A fitted model's guesses for materials that may not exist (not simulated directly)

Within ML-r2SCAN+rVV10, the (11-22) surface of RbZnInCl6 (P-31c) is found to have an ionization energy of 7.31 eV.
Within ML-r2SCAN, an orthorhombic Ca₄FeTaO₈(010) slab (Cmmm, #65) is found to have an ionization energy of 3.90 eV.
Within ML-r2SCAN+rVV10, an orthorhombic Li₂Pt₂V₂OS₇(100) slab (Pmn2₁, #31) is found to have an ionization energy of 5.47 eV.
a monoclinic CsScSe₂(110) slab (C2/c, #15) was studied in ML-r2SCAN+rVV10, where its ionization energy equals 4.57 eV.
The (011) surface of Ho2Te3 (Fddd) was studied in ML-r2SCAN (remark: 4f levels left out), where its ionization energy equals 5.38 eV.
The (10-13) surface of Ba35ZnO36 (P3m1) was studied in ML-r2SCAN, where its ionization energy equals 2.91 eV.
a trigonal CdCl₂(0001) slab (P3̄m1, #164) was studied in ML-r2SCAN+rVV10, where its ionization energy equals 8.27 eV.
Within ML-r2SCAN+U, a monoclinic Tb₂CuB₈O₁₆(102̄) slab (P2₁/c, #14) (remark: 4f levels left out) is found to have an ionization energy of 6.78 eV.
The (14-50) surface of La2Ti3O9 (P63/m) was studied in ML-r2SCAN, where its ionization energy equals 6.53 eV.
a monoclinic NaTlMo₂O₈(010) slab (C2/m, #12) was studied in ML-r2SCAN+rVV10, where its ionization energy equals 8.08 eV.
an orthorhombic BaH₂P₂O₆·2H₂O(011) slab (C222₁, #20) was studied in ML-r2SCAN, where its ionization energy equals 7.05 eV.
a rhombohedral RbLu₂SbO₆(0001) slab (R3̄, #148) was studied in ML-r2SCAN, where its ionization energy equals 4.08 eV.